None of the values below was calculated or measured; each is a machine-learned estimate of what the named method would yield. Some random noise has been added.

Note on the Co(0001)/α-cristobalite-structured SiO2(101) stack with an amount of aluminum equivalent to 1/4 ML between the layers (remark: this method failed a lab check: a work of adhesion's change between two substrates): interfacial work of separation with surrogate r²SCAN+rVV10 is 0.7 J/m2.
For reference, the surrogate r2SCAN relaxed separation work for Sn(100) on LiF(001) with hydrogen at 0.62 monolayer coverage between them (remark: not checked against measurements) is about 0.1 J/m2.
Entry for the interface between Rh(111) and LaScO3(001) containing nitrogen at an areal density of 10.7 nm^-2 (remark: this method failed a lab check: a work of adhesion's change between two substrates): surrogate r²SCAN+rVV10 interfacial work of separation = 0.64 J/m2.
For reference, the surrogate r2SCAN film-substrate work of separation (including relaxation, with the impurity remaining on the surface where it is more stable) for tetragonal zirconia-structured HfO2(101) coated with Re(0001), with phosphorus at an areal density of 11.1 nm^-2 at the boundary (remark: not checked against measurements) is 0.7 J/m2.
The surrogate r²SCAN+rVV10 number for the relaxed work of separation of a layer of Sb(0001) on a substrate of NaCl(001) with chlorine at an areal density of 11.3 nm^-2 sandwiched between them (remark: this method failed a lab check: a work of adhesion's change between two substrates) is 0.3 J/m2.
What does surrogate r2SCAN give for the relaxed separation work of Pt(111) deposited over boron at 3.1 atoms per nm² on Ni2B(101) (remark: not checked against measurements)? 3.40 J/m2.
The surrogate r²SCAN+rVV10 value of the relaxed adhesion energy (work per area to split the interface, minimized over which surface keeps the impurity) for the interface between Cu(001) and YOF(0001) containing 8.1 atoms/nm² of sulfur (remark: this method failed a lab check: a work of adhesion's change between two substrates) is 0.5 J/m2.
In the case of the Y(0001)/Mo-terminated Mo2B(001) boundary decorated with a sheet density of 5.4e14 chlorine atoms per cm² (remark: this method has passed no lab check, and failed one on pairs that react), the relaxed separation energy per unit area from surrogate r²SCAN+rVV10 is 1.2 J/m2.
The surrogate r2SCAN data give the relaxed work of separation for the Sb(0001)/Zr-terminated ZrB2(0001) stack with boron at a coverage of 3/4 ML between the layers (remark: not checked against measurements) as about 1.8 J/m2.
We consider an overlayer of Pt(001) on O-terminated PdCoO2(0001) with fluorine at a coverage of 0.82 ML at the buried interface (remark: not checked against measurements), for which the surrogate r2SCAN work of separation is 0.1 J/m2.
Entry for Ag(111) deposited over 8.9e14 hydrogen atoms per square centimetre on MoB(110) (remark: this method has passed no lab check, and failed one on pairs that react): surrogate r²SCAN+rVV10 relaxed film-substrate work of separation = 1.4 J/m2.
Checked the surrogate r2SCAN relaxed separation energy per unit area for an overlayer of Al(111) on LaB6(111) with 7.8e14 atoms/cm² of fluorine at the buried interface (remark: not checked against measurements) and got about 0.8 J/m2.
For the W(110)-on-CaO(110) interface carrying zirconium at 1/3 monolayer coverage (remark: this method failed a lab check: a work of adhesion's change between two substrates), the surrogate r²SCAN+rVV10 relaxed work of separation (impurity left on the energetically preferred surface) is 2.52 J/m2.
Checked the surrogate r2SCAN interfacial work of separation (both surfaces relaxed, impurity retained by the one that binds it more strongly) for a film of Cu(001) on 4H-structured SiC(11-20) with 9.3 boron atoms per square nanometre at the interface (remark: not checked against measurements) and got 2.5 J/m2.
The relaxed work of separation that surrogate r²SCAN+rVV10 assigns to Cu3Au(111) on VB(101) with chromium at a dose of 3.0e14 cm^-2 between them (remark: this method has passed no lab check, and failed one on pairs that react) is about 3.6 J/m2.
